Machine-learning estimates

When InPd$_2$Sr$_2$ (Immm) is calculated with ML-r²SCAN, the real relative permittivity (n² − k²) at 633 nm is -5.5.
We ran ML-r²SCAN on IrCoGaP$_2$ (P4/nmm) and found that its real relative permittivity (n² − k²) at 633 nm is 4.5.
We ran ML-r²SCAN on NbCoAl (Imma) and found that its real relative permittivity (n² − k²) at 633 nm is 0.8.
We ran ML-r²SCAN on Cu$_2$Zn$_3$Mn$_4$Ti$_6$ (Immm) and found that its real relative permittivity (n² − k²) at 633 nm is 0.7.
We ran ML-r²SCAN on Sc3Tc2Si2 (C2/m) and found that its real relative permittivity (n² − k²) at 633 nm is 6.2.
When Pd$_8$In$_2$Al$_8$ScY$_4$ (Amm2) is calculated with ML-r²SCAN, the real relative permittivity (n² − k²) at 633 nm is -1.7.
We ran ML-r²SCAN on MnSc$_4$C$_2$S (P-6m2) and found that its real relative permittivity (n² − k²) at 633 nm is 7.1.
When TiNb$_{14}$Ta (P4/mmm) is calculated with ML-r²SCAN, the real relative permittivity (n² − k²) at 633 nm is -4.3.
We ran ML-r²SCAN on La2Y3Sc20Ga10Sn5 (P4/mmm) and found that its real relative permittivity (n² − k²) at 633 nm is -0.3.
We ran ML-r²SCAN on Ir$_3$Ti (I4/mmm) and found that its real relative permittivity (n² − k²) at 633 nm is 12.4.
When Ca5Sc3AlIn4 (Cmcm) is calculated with ML-r²SCAN, the real relative permittivity (n² − k²) at 633 nm is -4.6.
When MoNb$_4$Ge$_2$Si (I4/mcm) is calculated with ML-r²SCAN, the real relative permittivity (n² − k²) at 633 nm is 1.1.
We ran ML-r²SCAN on Ni$_2$Zr$_3$Th (Fmm2) and found that its real relative permittivity (n² − k²) at 633 nm is -9.7.
When Au$_5$Ag$_2$Cu (Immm) is calculated with ML-r²SCAN, the real relative permittivity (n² − k²) at 633 nm is -13.1.
We ran ML-r2SCAN+rVV10 on Y$_8$AsTe$_4$Se$_3$ (R-3m) and found that its real relative permittivity (n² − k²) at 633 nm is -1.2.
We ran ML-r²SCAN on Pd$_{10}$LaBa (P-6) and found that its real relative permittivity (n² − k²) at 633 nm is -3.9.
We ran ML-r²SCAN on In$_3$RhLa$_8$ (P6$_3$mc) and found that its real relative permittivity (n² − k²) at 633 nm is -3.7.
When NiHf$_2$ (Fd-3m) is calculated with ML-r²SCAN, the real relative permittivity (n² − k²) at 633 nm is 1.4.
We ran ML-r²SCAN on Al$_2$Ag$_5$ (C2/c) and found that its real relative permittivity (n² − k²) at 633 nm is -12.6.
When SnSr$_2$C (R-3m) is calculated with ML-r²SCAN, the real relative permittivity (n² − k²) at 633 nm is 0.3.
We ran ML-r²SCAN on Ga$_2$AgY$_3$ (P4/mmm) and found that its real relative permittivity (n² − k²) at 633 nm is -3.1.
We ran ML-r²SCAN on YbAg2 (Imma) and found that its real relative permittivity (n² − k²) at 633 nm is -12.7.
We ran ML-r²SCAN on Au$_5$Ba$_6$As (Immm) and found that its real relative permittivity (n² − k²) at 633 nm is -1.5.
When NiLi$_2$Si (P4$_2$/mmc) is calculated with ML-r²SCAN, the real relative permittivity (n² − k²) at 633 nm is -4.4.